Q: What does ML-DFT (r2SCAN) give for tetragonal BiAu4Ca5 (P4/mmm)?
A: The compression modulus is 51.0 GPa.

Task: estimate the ML-r²SCAN+rVV10 result for melt-quenched amorphous Si–Al–O–N (39.5 at.% Si, 3 at.% Al, 5.8 at.% O and 51.8 at.% N) (remark: a learned potential made the glass).
Answer: density (d) 3.01 g/cm^3

Q: What does ML-DFT (PBEsol) give for TiCo4Ge6 (I-42m)?
A: The G-modulus is 66 GPa.

Q: What does ML-DFT (r2SCAN) give for orthorhombic Cu40ZnAl7 (Pccm)?
A: The compression modulus is 153 GPa.

Q: What does ML-DFT (r2SCAN) give for melt-quenched amorphous Si–Al–Zn–O (30.7 at.% Si, 2.4 at.% Al, 1 at.% Zn and 65.9 at.% O) (remark: a learned potential made the glass)?
A: The total dielectric constant (electronic + ionic) is 4.05.

Task: estimate the ML-DFT (r2SCAN) result for the (210) surface of Ta2WB2 (P4/mbm).
Answer: surface energy per unit area 3.66 J/m^2

Task: estimate the ML-r²SCAN+rVV10 result for rhombohedral Ca2PI (0001) covered by cubic K (100) (remark: this method failed a lab check).
Answer: work of separation (WoS) 0.33 J/m^2

Task: estimate the ML-r²SCAN+rVV10 with HSE06 band edges result for interstitial arsenic in orthorhombic Zr2Mg5As6 (Pbam) (in the growth limit that most favours this defect) (remark: further charges may be stable).
Answer: ΔHf (EF = E_VBM + Eg/2) 1.44 eV

Task: estimate the ML-r²SCAN+rVV10 result for melt-quenched amorphous Hf–Ta–Al–O (18.2 at.% Hf, 8 at.% Ta, 7 at.% Al and 66.8 at.% O) (remark: a learned potential made the glass).
Answer: formation energy E_f -3.45 eV atom⁻¹

Q: What does ML-DFT (r2SCAN) give for a single iron impurity atom in cubic Ti (Im-3m)?
A: The solution energy E_sol (elemental solute reference) is 0.16 eV.

Task: estimate the ML-DFT (r2SCAN) result for orthorhombic SrYLuO4 (Pnma).
Answer: G-modulus 73 GPa

Q: What does ML-r²SCANh give for rhombohedral NbNaO3 (R-3)?
A: The total (electronic + ionic) dielectric constant is 12.9.

Task: estimate the ML model of a dielectric-dependent hybrid with spin–orbit coupling result for NaSbO3/Sr0.5Ca0.5TiO3 on GdScO3(001) (remark: this method failed a lab check).
Answer: ΔEc (second layer relative to the first layer) 1.47 eV

Task: estimate the ML-r²SCAN+rVV10 result for triclinic C10H17AuCuN6O (P-1) (remark: without LO-TO splitting).
Answer: highest optical phonon frequency at Γ 3454 cm⁻¹

Q: What does ML-r²SCAN with hybrid band edges give for the TiO2/4H-SiC insulator-semiconductor interface (remark: a learned potential made the glass; this method failed a lab check)?
A: The ΔEc (insulator relative to the semiconductor) is -0.44 eV.

Task: estimate the ML-DFT (r2SCAN) result for cubic Ba6GeO8 (Fm-3m).
Answer: Tr(κL)/3 of the isotopically pure material at 300 K (BTE, r2SCAN functional) 1.65 W m-1 K-1

Task: estimate the ML-DFT (r2SCAN) result for a neutral Ge vacancy in Si3GeN2 (P63/mmc) (Ge-rich).
Answer: energy of formation 1.48 eV

Q: What does ML-DFT (r2SCAN) give for GaBiS3 (P6322) (temperature: 300)?
A: The Tr(κL)/3 of the isotopically pure material at 300 K (BTE, r2SCAN functional) is 1.63 W m-1 K-1.

Q: What does ML-r²SCAN+rVV10 give for monoclinic LaSbO4 (10-1) (P21/c)?
A: The surface energy per unit area is 1.12 J/m^2.

Task: estimate the ML-DFT (r2SCAN) result for In5Hg3 (Fdd2).
Answer: compression modulus 40.0 GPa

Q: What does ML-r²SCAN with HSE06's shift give for melt-quenched amorphous Ta–B–O (26.5 at.% Ta, 2.9 at.% B and 70.6 at.% O) (remark: a learned potential made the glass; this method failed a lab check)?
A: The estimated band gap energy by the Tauc method is 4.70 eV.

Task: estimate the ML-RPBE result for the (001) surface of TaTi3 (I4/mmm).
Answer: RPBE adsorption energy of O -3.07 eV

Q: What does ML-DFT (r2SCAN) give for the (001) surface of Fe2IrPd (P4/mmm)?
A: The work function Φ is 4.50 eV.

Task: estimate the ML-r²SCAN+rVV10 result for 1L-GeS on a Ta2Se electrode.
Answer: work of adhesion W_adh for rigid separation 0.33 J/m^2